Estimates from a network trained on simulations:

When an Al dopant on a Ge site (Al_Ge) in tetragonal GeS2 in #122 is calculated with ML-HSE06 hybrid DFT (remark: further charges may be stable), the (−1/0) defect level above the top of the valence band is 0.63 eV. When a dilute Ge solute in Ir in Fm-3m is calculated with ML-r2SCAN meta-GGA, the solution enthalpy referenced to the pure solute element is 0.46 eV. We ran an ML model of a dielectric-dependent hybrid + spin-orbit coupling on Ba0.5Ca0.5Sn0.75Ti0.25O3/SrSnO3 on Ba0.5Ca0.5Sn0.75Ti0.25O3(001) (remark: this method failed a lab check) and found that its valence band offset (Ba0.5Ca0.5Sn0.75Ti0.25O3 relative to SrSnO3) is 0.22 eV. We ran ML-r²SCAN+rVV10 with HSE06 band edges on P-421c Pd4S(100) on F-43m GaN(100) (remark: this method failed a lab check) and found that its Ec − EF at the interface is 1.23 eV. We ran ML-r2SCAN meta-GGA on the (111) surface plane of tetragonal Zn3Pt15Sn2 in #115 and found that its γ_surf is 1.66 J m⁻². We ran ML-r2SCAN meta-GGA on NdAu2BiGe in P4/nmm and found that its compression modulus is 87 GPa. We ran ML-r²SCAN with HSE06 band edges on Cu in an interstitial position (Cu_i) in orthorhombic PbUO4 in #57 (in the growth that favours it most) (remark: further charges may be stable) and found that its defect formation energy at mid-gap is 1.00 eV. When the (101) surface of AsTi3N2 in I4/mcm is calculated with ML-r2SCAN meta-GGA, the γ_surf is 1.28 J m⁻². When non-crystalline Al0.6Si0.4O0.42N0.853 is calculated with ML-r2SCAN meta-GGA (remark: a learned potential made the glass), the static relative permittivity is 9.3. When a dilute Sn impurity in Nb is calculated with ML-r2SCAN meta-GGA, the solution enthalpy referenced to the pure solute element is -0.80 eV. We ran ML-HSE06 hybrid DFT on trigonal Rb3CdNi2F9 in #164 and found that its electronic contribution to the dielectric constant is 2.35. We ran ML-r2SCAN meta-GGA on a single As ↔ Al site swap in rhombohedral Al2AsSe in #166 (charge: 0) and found that its formation energy of a pair of neighbouring anti-site defects is 3.05 eV. When H in an interstitial position (H_i) in monoclinic Sr4Cu2O7 in #14 is calculated with ML-HSE06 hybrid DFT (remark: further charges may be stable), the (0/+1) defect level above the top of the valence band is 1.15 eV. When Zn on Sc's site in Sc2(CN2)3 in R-3c is calculated with ML-r²SCAN with HSE06 band edges (remark: further charges may be stable), the (−1/0) defect level above the top of the valence band is 1.06 eV. We ran ML-r2SCAN meta-GGA on triclinic Sr6Zn4Sn2Pt3O15 in #1 and found that its formation energy from the elements is -2.04 eV/atom. When a-BO0.6N0.6 on a 4H-SiC substrate is calculated with ML-r²SCAN with hybrid band edges (remark: a learned potential made the glass; this method failed a lab check), the conduction band discontinuity (B1O0.6N0.6 relative to 4H-SiC) is 3.07 eV.